According to ML-r2SCAN+rVV10 with HSE06 band edges, 1L-GaSe supported on arsenic(0001) (remark: this method failed a lab check) has an electron Schottky barrier of 0.97 eV.
At the ML-DFT (r2SCAN) level, a (0001)-oriented trigonal ScGe$_3$Al$_2$ surface in #164 shows an E$_{surf}$ of 0.66 J/m².
According to ML-HSE06+D3, Ni4OF6 in P-1 has a formation energy per atom of -2.07 eV atom⁻¹.
According to ML-DFT (r2SCAN), tetragonal CaSc$_2$Mg in #99 has a predicted energy gap of 0.00 eV.